Estimates, from a fitted model

Bear in mind that NiP2S5 (#63) has an ML-estimated ion-clamped dielectric constant of 6.4.